Estimates for ideal, clean interfaces

Within surrogate r2SCAN+rVV10, F-43m AlP(110) on P6/mmm Li3N(10-10) is found to have a work of separation of 1.57 J/m2.

P63/mmc Ru(0001) on P213 CoSi(111) was studied in surrogate r2SCAN+rVV10, where its work of separation equals 4.37 J/m2.

cubic CoSi(100) deposited on pyrite-type PdAs₂(100) was studied in surrogate r2SCAN+rVV10, where its work of separation equals 2.41 J/m2.

Within surrogate r2SCAN+rVV10, tetragonal CuAl₂(110) deposited on tetragonal InGaAs₂(001) [zincblende (100)] (remark: this method failed a lab check: work of separation) is found to have a work of separation of 1.22 J/m2.

Within surrogate r2SCAN+rVV10, orthorhombic PtSi(011) deposited on monoclinic SrGeO₃(11-1) (remark: this method failed a lab check: work of separation) is found to have a work of separation of 0.84 J/m2.

Fd-3m Ge(110) on R-3m RbLuSe2(11-20) was studied in surrogate r2SCAN+rVV10, where its work of separation equals 0.87 J/m2.

α-V₃S(110) deposited on cubic Yb(111) was studied in surrogate r2SCAN+rVV10, where its work of separation equals 1.99 J/m2.

Within surrogate r2SCAN+rVV10, tetragonal MoSi₂(110) deposited on hexagonal YSi₂(11-20) is found to have a work of separation of 2.51 J/m2.